Estimates, from a fitted model

# ML-estimated volume per atom [Å³]; ML-estimated melting point [K]; ML-estimated polycrystalline Young's modulus [GPa]; ML-estimated highest phonon frequency [cm-1]
Ga3N2BrH6AuS: 14.8 626 32.6 2300
FeH6N2F3: 8.5 517 41.6 2700
CaPrCoO4: 12.3 1950 178 690
GeH8Ag2OF6: 10.7 387 20.0 2300
Mg2TiS4: 19.9 1455 82 430
B6Fe2Mn5: 8.6 1879 351 770
C2 Zn4Cu5S3O18: 11.6 1202 89 1200
TmSr2Cu3O7: 12.4 1628 168 610
SmZnCuS3: 19.8 1355 85 320
La3PdP5: 22 1707 110 360
PtCuCl12C2: 25 369 14.2 1100
NdFe2CuO5: 11.8 1670 149 680
Ti0.4W0.6C: 10.3 3071 515 720
SrPb(SeO3)2: 16.4 1095 53 800
Y2InRh: 23 1460 81 180
NaTlSe2: 26 837 31.6 210
Pr2Fe5: 17.3 1322 82 270
Cu0.95Co0.05CONF0.01: 14.1 615 22.8 2300
potassium pyrotellurite: 18.7 914 36.2 730
P2_1/c Na2SnH10O8: 9.0 653 44.1 3000
K2Al2SO4F6: 13.1 1013 74 1100
PrBiF: 24 1422 68 270
Li6YBi3O9: 12.7 1193 84 690
Sr2As: 32 1629 59 170
YSrTe2ClO6: 17.3 1297 66 730
Na4LaCoO5: 13.7 1352 87 630
LiMnAuSe: 17.5 1145 56 300
KCoV3O9: 14.5 1176 64 970
YbBi2Zn2: 27 1037 49.7 160
C2/m SrSb5S11Ag4: 24 864 39.1 320
MnTi: 14.0 1671 156 290
Sr4DyO(BO3)3: 13.6 1824 100 1300